Learned estimates of DFT results for possibly hypothetical materials (not first-principles results)

Calculations on CuTaAl$_{2}$ (I4/mmm, tetragonal) with ML-r2SCAN meta-GGA yield a hydrostatic bulk modulus of 159 GPa.
With ML-r²SCAN+U+rVV10, we obtain for Ag$_{2}$RhF$_{5}$ (Pbam, orthorhombic) a hydrostatic bulk modulus of 62 GPa.
Calculations on Ta$_{3}$SnBi$_{6}$As (P4/nmm, tetragonal) with ML-r²SCAN+rVV10 yield a hydrostatic bulk modulus of 58 GPa.
Calculations on CaMnIrGe2 (I-4m2) with ML-r2SCAN meta-GGA yield a hydrostatic bulk modulus of 102 GPa.
Calculations on InGa$_{2}$As$_{3}$ (I$\bar{4}$m2, tetragonal) with ML-r²SCAN+rVV10 yield a hydrostatic bulk modulus of 68 GPa.
With ML-r2SCAN meta-GGA, we obtain for NpTaTi6N4 (Pnma) a hydrostatic bulk modulus of 189 GPa.
Calculations on Zr3Sc3Zn7In3Cu (P-4m2) with ML-r2SCAN meta-GGA yield a hydrostatic bulk modulus of 96 GPa.
Calculations on Mg$_{2}$Ir$_{2}$Al (P6$_{3}$/mmc, hexagonal) with ML-r2SCAN meta-GGA yield a hydrostatic bulk modulus of 132 GPa.
With ML-r2SCAN meta-GGA, we obtain for Sc$_{2}$ZrNi$_{3}$Si$_{3}$ (Amm2, orthorhombic) a hydrostatic bulk modulus of 151 GPa.
With ML-r²SCAN+rVV10, we obtain for Ba$_{8}$IrZr$_{3}$ (R$\bar{3}$m, rhombohedral) a hydrostatic bulk modulus of 10 GPa.
Calculations on MgLaAgSe$_{3}$ (Cmcm, orthorhombic) with ML-r²SCAN+rVV10 yield a hydrostatic bulk modulus of 52 GPa.
With ML-r2SCAN meta-GGA, we obtain for LuMgScHfO$_{6}$ (P2$_{1}$, monoclinic) a hydrostatic bulk modulus of 172 GPa.
Calculations on BaPbSiS$_{4}$ (P2$_{1}$/m, monoclinic) with ML-r2SCAN meta-GGA yield a hydrostatic bulk modulus of 29 GPa.
Calculations on Y$_{2}$RuAgGa$_{4}$ (Amm2, orthorhombic) with ML-r2SCAN meta-GGA yield a hydrostatic bulk modulus of 97 GPa.
With ML-r2SCAN meta-GGA, we obtain for Bi$_{3}$S$_{4}$ (I$\bar{4}$3d, cubic) a hydrostatic bulk modulus of 52 GPa.
With ML-r2SCAN meta-GGA, we obtain for SrBe3ZnIr2SO10 (I-4) a hydrostatic bulk modulus of 157 GPa.
With ML-r²SCAN+U, we obtain for Co$_{2}$GeS$_{6}$ (P4$_{2}$/mnm, tetragonal) a hydrostatic bulk modulus of 108 GPa.
With ML-r2SCAN meta-GGA, we obtain for Mn2CrAsSe6 (R3) a hydrostatic bulk modulus of 60 GPa.
Calculations on SeMn3Rh4 (R-3m) with ML-r2SCAN meta-GGA yield a hydrostatic bulk modulus of 170 GPa.
Calculations on Cs$_{2}$ZnP$_{2}$O$_{7}$ (P4$_{2}$/mnm, tetragonal) with ML-r2SCAN meta-GGA yield a hydrostatic bulk modulus of 42 GPa.
With ML-r2SCAN meta-GGA, we obtain for BaLa7ZnAg7Pt8 (Cm) a hydrostatic bulk modulus of 78 GPa.
Calculations on YAlSi (P-62m) with ML-r2SCAN meta-GGA yield a hydrostatic bulk modulus of 92 GPa.
Calculations on Ba$_{8}$IrNi$_{3}$ (R$\bar{3}$m, rhombohedral) with ML-r²SCAN+rVV10 yield a hydrostatic bulk modulus of 9 GPa.
With ML-r2SCAN meta-GGA, we obtain for ScV$_{2}$C$_{2}$ (R$\bar{3}$m, rhombohedral) a hydrostatic bulk modulus of 194 GPa.
Calculations on Ni$_{2}$VRh$_{3}$ (P4/mmm, tetragonal) with ML-r2SCAN meta-GGA yield a hydrostatic bulk modulus of 246 GPa.
With ML-r²SCAN+rVV10, we obtain for Sr$_{22}$H$_{24}$O$_{6}$S$_{2}$ (P$\bar{1}$, triclinic) a hydrostatic bulk modulus of 42 GPa.
Calculations on Zr3Ta16V21Os8 (P-6m2) with ML-r2SCAN meta-GGA yield a hydrostatic bulk modulus of 222 GPa.
Calculations on La$_{5}$Zn$_{6}$In$_{6}$Ru$_{2}$ (Immm, orthorhombic) with ML-r2SCAN meta-GGA yield a hydrostatic bulk modulus of 70 GPa.
With ML-r²SCAN+rVV10, we obtain for Sr2SiTe2Se2 (P21/m) a hydrostatic bulk modulus of 34 GPa.
With ML-r2SCAN meta-GGA, we obtain for LaMn$_{2}$Si$_{3}$ (Cmcm, orthorhombic) a hydrostatic bulk modulus of 97 GPa.
Calculations on Sc$_{6}$Ir$_{5}$Ag (Immm, orthorhombic) with ML-r2SCAN meta-GGA yield a hydrostatic bulk modulus of 161 GPa.
Calculations on SrIr$_{2}$PdB (P4/mmm, tetragonal) with ML-r2SCAN meta-GGA yield a hydrostatic bulk modulus of 166 GPa.